Approximate values: calculated results with some random noise added.

[approximate r2SCAN] The E(+2/0) - E_VBM for Ta on Zr's site next to interstitial H in monoclinic ZrO2 (P21/c) is about 3.45 eV.
With exchange and correlation described by approximate HSE06, the E(+1/0) - E_VBM for a defect pair of a native C interstitial and N on a lattice site in C (Fd-3m, No. 227) is -0.02 eV.
What does approximate r2SCAN give for the E(+2/0) - E_VBM of Cl on Te's site next to Ga on Cd's site in zinc-blende CdTe (F-43m)? about 0.68 eV.
For a defect pair of a N substitutional on O and an Al substitutional on Ga in β-Ga2O3 (C2/m, No. 12) (remark: Al_Ga–N_O(+4) has rearranged away from the named sites; Al_Ga–N_O(+3) has rearranged away from the named sites; the host may rearrange around Al_Ga–N_O(+4)), the E(+4/+3) - E_VBM at the approximate r2SCAN level of theory is about 0.29 eV.
The approximate r2SCAN E(+3/+1) - E_VBM for Al on Zn's site next to a vacancy of O in InGaZnO4 (P2/m, an ordered alloy) is 1.25 eV.
The short answer is that the approximate PBE0 E(0/-1) - E_VBM for a defect pair of a N substitutional on O and a Mg substitutional on Al in theta-Al2O3 is 2.09 eV.
